Neural-network predictions for materials that may not exist (not first-principles results).

| formula | space group | method | shear modulus [GPa] |
|---|---|---|---|
| Ag2HgSiSe2S2 | Pc | ML-r2SCAN | 14.2 |